Estimated by a model fitted to DFT

Compound	Functional	Ideal work of separation (W_sep) [J m⁻²]
P4132 Ta3Al2C(110) on R-3m LiPb(01-12)	ML-r2SCAN+rVV10	2